Rough figures, taken from calculations and perturbed at random.

The approximate HSE06 segregation energy E_seg from the Al₀.₂₅Ga₀.₇₅As interior for interstitial H at the Al₀.₂₅Ga₀.₇₅As/GaAs(001) interface (impurity sheet density 1.56×10¹⁴ cm⁻²) is -0.01 eV.
Checked the approximate dielectric-dependent hybrid with spin–orbit coupling conduction-band offset (NaTaO₃ minus K₀.₅Na₀.₅NbO₃) for the KₓNa₁₋ₓNbO₃ (x = 0.5)/NaTaO₃ heterojunction, (001) orientation, at the in-plane lattice constant of SrTiO₃ (remark: this method failed a lab check: barrier for electrons) and got 1.07 eV.
Approximate r²SCAN (VASP, relaxed) change in electron barrier height (ΔΦ_B,n) for substitutional P on Si site 1 (1 Ni and 3 Si neighbors) in the film of the amorphous Ni₀.₅₀Si₀.₅₀/Si contact (sample 3): -0.17 eV.
As for Mo interstitial migration in gallium monoarsenide (GaAs) (q = 0) (remark: If the spin changes on the way, to 4 unpaired electrons, the barrier in r2SCAN could be as low as 1.26 eV; If the spin changes on the way, to 4 unpaired electrons, the barrier in HSE06 could be as low as 1.27 eV; If the spin changes on the way, to 2 unpaired electrons, the barrier in r2SCAN in the smaller cell could be as low as 1.69 eV), the 3D migration barrier with approximate r²SCAN comes out at about 2.47 eV.
For reference, the approximate HSE06 segregation energy E_seg from the Al₀.₅Ga₀.₅As interior for Bi_As at the Al₀.₅Ga₀.₅As/GaAs(001) interface (impurity sheet density 1.56×10¹⁴ cm⁻²) is -0.22 eV.
For the energy change on segregation from the bulk of the P-for-Si substitution at plane 2, site 1 (4-fold coordinated by Si) in a-Co₀.₅₀Si₀.₅₀-on-Si contact sample 2, approximate r²SCAN (VASP, relaxed, k points: 4) yields -0.78 eV.
In the approximate r²SCAN+rVV10 description of InSb(110) on an orthorhombic SrZrO₃(001) substrate, the work of separation (WoS) is about 0.39 J/m2.
This section concerns vacancy-assisted diffusion of substitutional Ag on Ta sites in hexagonal tantalum(III) nitride (TaN) (P6̄m2, WC-type), whose migration energy barrier E_m parallel to the (0 0 1) plane in approximate r²SCAN is 3.27 eV.
The predicted barrier height Φ_Bp for 1L-WSi₂N₄ contacted by Ag(100) (remark: this method failed a lab check: a barrier's change between two contacts, against spectra), using approximate r²SCAN+rVV10 with HSE06 band edges, is about 2.1 eV.
In the approximate r²SCAN+rVV10 with HSE06 band edges description of tetragonal HfO₂(100) on Cu₂SiS₃(010), the conduction-band offset (HfO₂ minus Cu₂SiS₃) is 0.45 eV.
Approximate HSE06 predicts the pairing energy (neutral pair from neutral constituents, isolated defects minus complex) for the F-Nb pair (F_O–Nb_Zr) in monoclinic zirconium oxide (P2₁/c) to be 0.86 eV.
Result for Pd interstitial migration in hexagonal beryllium monoxide (BeO) (P6₃mc, wurtzite, q = +2), approximate r²SCAN level, 3D migration barrier: 1.04 eV.
Turning to 1L-WSSe (S side down) contacted by Mo(100), the approximate r²SCAN+rVV10 energy per unit area to separate the interface into unrelaxed slabs amounts to about 1.62 J/m2.
